Rough figures, taken from calculations and perturbed at random

GeO2 in P3121, Zr migration by the interstitial mechanism, α-quartz, charge +4
functional: approximate HSE06
[0 0 1] migration barrier: 0.92 eV

θ-Al2O3 in C2/m, monoclinic, Ta_i migration, 5+ charge state
functional: approximate r2SCAN
remark: r2SCAN's barrier changed by +0.77 eV from the smaller supercell to the larger, so it may not be converged in the cell's size; In r2SCAN a form with the displaced host atom further from the guest, or the host further rearranged, lies up to 0.3 eV below the lowest compact form; The r2SCAN search in 240 sites also met a path whose top is at only about 2.1 eV
[0 1 0] migration barrier: 2.25 eV

GaN, Ge-vacancy pair (Ge_Ga–V_Ga)
functional: approximate HSE06
association energy for Fermi level in the middle of the gap (energy cost of separating the pair): 1.16 eV

m-HfO2, C-Si pair (C_O–Si_Hf)
functional: approximate HSE06
association energy for C_O••• + Si_Hf× → (C_O-Si_Hf)••• (energy cost of separating the pair): 2.56 eV